Predictions of a model fitted to DFT for materials that may not exist

Crystal	Space group	Case	Functional	Remark	Result
WIr3 on a β-Ga2O3(001) substrate	-	-	ML-r2SCAN with HSE06 band edges	this method failed a lab check	n-type Schottky barrier height 0.87 eV
ZnFe2S4	Pbam	-	ML-r²SCAN	-	static dielectric constant κ 23.4
Sc6MgBi2	P-62m	-	ML-r²SCAN	-	estimated band-gap energy 0.00 eV
Y2C(0001) [R-3m]/GdScO3(110) [Pnma] contact	-	-	ML-r2SCAN+rVV10 with HSE06 band edges	this method failed a lab check; 4f levels left out	n-type Schottky barrier height 1.82 eV
HfSi2(010) [Cmcm]/Ca3BiN(110) [Pm-3m] contact	-	-	ML-r2SCAN+rVV10 with HSE06 band edges	this method failed a lab check	n-type Schottky barrier height 0.87 eV
TiCoNiSn	F-43m	titanium–tin anti-site defect pair, charge: 0	ML-r²SCAN	-	antisite pair formation energy (nearby sites) 1.32 eV
AgScSe2	P-3m1	Cl_{Se} defect, optimal growth conditions for forming the defect	ML-r2SCAN with HSE06 band edges	further charges may be stable	ΔH_f (E_F = E_VBM + E_g/2) 0.86 eV
LaSi on O-terminated diamond(110)	-	-	ML-r²SCAN	-	γ_int -3.49 J/m^2
glassy Ge0.18As0.08Te0.51Se0.23	-	-	ML-r2SCAN+rVV10	a learned potential made the glass	energy of formation ΔE_f 0.00 eV/atom
AgTiO(NbO4)	C2/c	-	ML-r²SCAN	-	CBM effective mass 1.26 mₑ
YAl2Ge2	P-3m1	-	ML-r²SCAN	-	modulus of elasticity in shear 39.2 GPa
amorphous W38Si30P17Pt15	-	-	ML-r²SCAN	a learned potential made the glass	density (d) 12.38 g/cm3
amorphous Sb43Ge33Sn24 oxide	-	-	ML-r2SCAN+rVV10	a learned potential made the glass	density (d) 5.40 g/cm3
chalcopyrite GaSb0.5As0.5	-	neutral V_{Ga} defect, Ga-rich regime	ML-r2SCAN+rVV10	-	formation enthalpy 2.68 eV
glassy C-B (20 at.% B, balance C, density 3.050 g/cm³)	-	-	ML-r2SCAN+rVV10	a learned potential made the glass	energy of formation ΔE_f 0.57 eV/atom
NiTi3S6	R-3	-	ML-r²SCAN	-	ΔE_f -1.38 eV/atom